WB2/InP(110) metal-semiconductor junction by ML-r2SCAN with HSE06 band edges (remark: this method failed a lab check) => ΦBn 0.17 eV
Sr2CuO2Br(11-23) surface (R-3m) by ML-r2SCAN+rVV10 => specific surface energy 0.71 J/m^2
ML BiOBr on a Ca2N electrode by ML-r2SCAN+rVV10 => unrelaxed work of adhesion 1.56 J/m^2
Cs2Ge4O7 (P-3m1), Cs and Ge on each other's sites, charge: 0 by ML-r2SCAN meta-GGA => ΔE for site exchange of a nearby atom pair 4.97 eV
NbAl3/Ge(111) metal-semiconductor junction by ML-r2SCAN meta-GGA => interfacial energy 1.25 J/m^2
Ba2Nd3V3O14(001) surface (Pnma) by ML-r2SCAN meta-GGA (remark: 4f levels left out) => ionization potential (IP) 5.71 eV
non-crystalline (SiO2)0.513(In2O3)0.237(GeO2)0.171(Ga2O3)0.079 by ML-r2SCAN meta-GGA (remark: a learned potential made the glass) => static relative permittivity εr 8.9
ScCu2Ga/AlGaN2(10-10) metal-semiconductor junction by ML-r2SCAN meta-GGA => interfacial energy 0.00 J/m^2
PdGa(100)/CoSi2(110) by ML-r2SCAN+rVV10 (remark: this method failed a lab check) => work of separation (WoS) 2.54 J/m^2
non-crystalline (La2O3)0.342(WO3)0.658 by ML-r2SCAN+rVV10 (remark: a learned potential made the glass) => Young's modulus E 53 GPa
Nb3Co5 (Cmmm) by ML-r2SCAN meta-GGA => shear modulus μ 73 GPa
amorphous Co67Ti33 oxide by ML-r2SCAN meta-GGA (remark: a learned potential made the glass) => static relative permittivity εr 18.8